Output of a DFT surrogate for known or invented materials

## Ca3Co2As7 (Cmmm)
ML-r²SCAN results
formation energy: -0.6 eV per atom

## ordered In<sub>0.25</sub>Al<sub>0.75</sub> (No. 139), (101) slab
ML-RPBE results
RPBE ΔE<sub>ads</sub>(*H): 0.1 eV